These calculated values have been blurred a little, so none is exact.

Approximate DFT (r2SCAN) | Rh3Nb in contact with a-HfO2 (remark: a learned potential made the glass) | rigid work of separation | 2.16 J/m2
The approximate hybrid DFT (HSE06) data give the E_mig along [0 0 1] for argon interstitial migration in zircon-type HfSiO4 (I41/amd, No. 141, net charge 0) as 0.08 eV.
The short answer is that the approximate HSE06 (Ansatz, on a learned potential's structure, mesh ang: 24) E_seg per defect for the W Σ3(112) GB with interstitial H (site 1) and substitutional Si (large-volume site) in a 3× supercell is about -0.3 eV.
Method: approximate hybrid DFT (HSE06); property: (2+/0) level's depth below the conduction band minimum; structure: B on Be's site next to interstitial H in wurtzite BeO (P63mc); value: 5.2 eV.
This section concerns F migration by the interstitial mechanism in TiSi2 (Fddd, C54), whose E_mig along [3 0 -1] in approximate DFT (r2SCAN) is about 0.42 eV.
With approximate DFT (r2SCAN), the segregation energy from bulk Si0.5Ge0.5 for Cl_i at the Si0.5Ge0.5/Si(110) heterointerface (areal density 0.6 × 10¹⁴ cm⁻²) (remark: the alloy is an ordered stand-in) is about 0.0 eV.
When the Zn0.5625Cd0.4375S0.4375Se0.5625–ZnS0.25Se0.4375Te0.3125 heterointerface on a (001) GaAs substrate is treated with approximate HSE06 + spin-orbit coupling, the barrier height for electrons going from Zn0.5625Cd0.4375S0.4375Se0.5625 to ZnS0.25Se0.4375Te0.3125 is about 0.7 eV.
The approximate hybrid DFT (HSE06) result for the energy of the highest saddle point for an impurity jump of diffusion of lanthanum-site zirconium via lanthanum vacancies in hexagonal La2O3 (P-3m1, No. 164, doubly negative) is about 1.97 eV.
The 3D migration barrier obtained with approximate DFT (r2SCAN) for Mo migration by the vacancy mechanism in Ni (Fm-3m, fcc, on Ni's site, paired with a vacancy of Ni) is about 1.5 eV.
With approximate DFT (r2SCAN), the segregation energy from bulk InP for Ge in place of Al or In at the interface of In0.5Al0.5As on InP(001) (0.72×10¹⁴ per cm²) is about 0.0 eV.
System: Au on Si's site next to In on Si's site in diamond cubic Si (Fd-3m); functional: approximate hybrid DFT (HSE06); Eb (energy cost of separating the pair) for neutral pair from neutral constituents: about 2.01 eV.
Checked the approximate hybrid DFT (HSE06) (+/−) level's depth below the conduction band minimum for a zinc vacancy adjacent to phosphorus substituting for tellurium in zinc blende ZnTe (remark: the host may rearrange around P_Te–v_Zn(+1); P_Te–v_Zn can rearrange into a lower defect) and got about 2.08 eV.
Approximate hybrid DFT (HSE06) | an oxygen interstitial adjacent to sulfur substituting for oxygen in beta-Ga2O3 | Eb (energy cost of separating the pair) for neutral pair from neutral constituents | about 0.69 eV
As for Al3Zr in contact with a-SiO2 (remark: a learned potential made the glass), the rigid work of separation with approximate DFT (r2SCAN) comes out at 0.32 J/m2.
